ML-HSE gives ordered Sn₁.₅Ge₀.₅O₃ [R3] a high-frequency dielectric constant ε∞ of 4.42.